| formula | space group | method | formation energy [eV per atom] |
|---|---|---|---|
| VCr2Ag4Te2As4O26 | P-42m, #111 | ML-r²SCAN | -1.2 |